Estimated by a model fitted to DFT

| Crystal | Symmetry | System | Method | Migration barrier [eV] |
|---|---|---|---|---|
| zincblende gallium antimonide | F-43m | Mn diffusing interstitially, neutral charge state | estimated HSE06 | 0.31 |
| 3C-silicon carbide | F-43m | In–vacancy pair moving on the C sublattice, neutral charge state | surrogate r2SCAN | 5.79 |
| α-quartz germania | P3121 | C diffusing interstitially, 2- charge state | ML-estimated HSE06 | 1.83 |
| zincblende aluminum arsenide | F-43m | C–vacancy pair moving on the As sublattice, 2- charge state | ML-predicted HSE06 | 2.61 |
| In2O3 | Ia-3 | C migration by the interstitial mechanism, bixbyite, charge +4 | surrogate HSE06 | 1.69 |
| Sc2O3 | Ia-3 | Ni migration by the vacancy mechanism, bixbyite, on Sc's site, paired with a vacancy of Sc, charge -2 | ML-r2SCAN | 2.43 |
| YOF | R-3m | C migration by the vacancy mechanism, rhombohedral, on Y's site, paired with a vacancy of Y, charge -2 | estimated r2SCAN | 2.74 |
| Y3Al5O12 | Ia-3d | Ca migration by the interstitial mechanism, garnet, charge +2 | ML-estimated r2SCAN | 0.88 |